Surrogate-model predictions

When a nearest-neighbor Re_{Ga}–Y_{Ga} pair in zinc-blende gallium phosphide [F-43m] is calculated with ML-predicted HSE06 hybrid DFT (remark: shallow levels aren't counted), the transition level above valence band (0/-1) is 1.92 eV. When a substitutional vanadium impurity at the C site neighboring a C vacancy in 4H-silicon carbide is calculated with ML-predicted HSE06 hybrid DFT (remark: shallow levels aren't counted), the transition level above valence band (+3/+2) is 0.64 eV. When a nearest-neighbor Nb_{Mo}–Sn_{Mo} pair in 2H-molybdenum disulfide [P6_3/mmc] is calculated with surrogate HSE06 hybrid DFT, the binding energy (positive if they attract) (between neutral defects) is -0.07 eV. When a nearest-neighbor Fe_{Hf}–Y_{Hf} pair in monoclinic hafnium oxide is calculated with surrogate HSE06 hybrid DFT, the binding energy (positive if they attract) (Fe_Hf(-2) + Y_Hf(-1) → Fe_Hf–Y_Hf(-3)) is -0.34 eV. When a nearest-neighbor N_{Se}–Fe_{i} pair in zinc-blende ZnSe [F-43m] is calculated with surrogate HSE06 hybrid DFT, the binding energy (positive if they attract) (N_Se(-1) + Fe_i(+2) → N_Se–Fe_i(+1)) is 1.49 eV. When a nearest-neighbor As_{O}–N_{O} pair in α-alumina [R-3c] is calculated with ML-predicted HSE06 hybrid DFT, the binding energy (positive if they attract) (As_O(0) + N_O(0) → As_O–N_O(0)) is 1.53 eV. We ran ML-HSE06 hybrid DFT on a nearest-neighbor B_{Ge}–Sb_{Ge} pair in diamond-cubic germanium and found that its binding energy (positive if they attract) (B_Ge(-1) + Sb_Ge(+1) → B_Ge–Sb_Ge(0)) is 0.34 eV. When a vacancy of Ge next to a vacancy of Ge in α-quartz GeO2 [P3121] is calculated with ML-HSE06 hybrid DFT (remark: shallow levels aren't counted), the transition level above valence band (0/-1) is 3.47 eV. When a nearest-neighbor C_{Si}–Cu_{Si} pair in low quartz (silica) is calculated with surrogate HSE06 hybrid DFT, the binding energy (positive if they attract) (C_Si(0) + Cu_Si(-3) → C_Si–Cu_Si(-3)) is 0.77 eV. When a nearest-neighbor Cl_{O}–Si_{Ti} pair in anatase (titanium dioxide) is calculated with ML-HSE06 hybrid DFT, the binding energy (positive if they attract) (Cl_O(+7) + Si_Ti(0) → Cl_O–Si_Ti(+7)) is 0.97 eV. When a nearest-neighbor Ti_{Mg}–Be_{i} pair in rock-salt magnesium oxide is calculated with ML-estimated HSE06 hybrid DFT, the binding energy (positive if they attract) (between neutral defects) is 0.72 eV. We ran surrogate HSE06 hybrid DFT on Si on Sn's site next to interstitial H in alpha-SnO [P4/nmm] and found that its binding energy (positive if they attract) (between neutral defects) is 0.44 eV.